Surrogate-model predictions

Pm-3m NbO(100) on Fd-3m LuRh2(110)
functional: ML-estimated r2SCAN+rVV10
work per unit area to separate the interface into two free surfaces: 3.85 J/m2

tetragonal TaRu(111) deposited on tetragonal Ta₂B(211)
functional: ML-estimated r2SCAN+rVV10
work per unit area to separate the interface into two free surfaces: 4.94 J/m2

orthorhombic Pt₃Ge₂(100) deposited on trigonal HfTe₂(0001)
functional: ML-estimated r2SCAN+rVV10
work per unit area to separate the interface into two free surfaces: 1.07 J/m2

cubic RbAu(110) deposited on inverse perovskite K₃AuO(110)
functional: ML-estimated r2SCAN+rVV10
work per unit area to separate the interface into two free surfaces: 0.42 J/m2

Fm-3m PaAs(100) on P63/mmc NiSb(10-11)
functional: ML-estimated r2SCAN+rVV10
work per unit area to separate the interface into two free surfaces: 2.21 J/m2

tetragonal Mo₅Si₃(110) deposited on tetragonal CoPt(101)
functional: ML-estimated r2SCAN+rVV10
work per unit area to separate the interface into two free surfaces: 4.07 J/m2

tetragonal InGaAs₂(100) [zincblende (110)] deposited on orthorhombic ZnCl₂(010)
functional: ML-estimated r2SCAN+rVV10
work per unit area to separate the interface into two free surfaces: 0.63 J/m2

hexagonal Hf₅Ge₃(10-10) deposited on orthorhombic SrSnO₃(001)
functional: ML-estimated r2SCAN+rVV10
remark: this method failed a lab check: work of separation
work per unit area to separate the interface into two free surfaces: 3.91 J/m2

full-Heusler Co₂MnAl(100) deposited on tetragonal TiAl(110)
functional: ML-estimated r2SCAN+rVV10
work per unit area to separate the interface into two free surfaces: 4.9 J/m2

TiN(001) bonded to Ta₂O₅(110)
functional: ML-estimated r2SCAN+rVV10
remark: this method failed a lab check: a work of adhesion's change between two substrates
reversible work per unit area to separate the interface into two free surfaces: 1.56 J/m2

Cr(110) bonded to InTaO₄(−111)
functional: ML-estimated r2SCAN+rVV10
remark: this method failed a lab check: a work of adhesion's change between two substrates
reversible work per unit area to separate the interface into two free surfaces: 2.37 J/m2

hexagonal ScB₂(0001) deposited on cubic ScPd₃(111)
functional: ML-estimated r2SCAN+rVV10
work per unit area to separate the interface into two free surfaces: 4.53 J/m2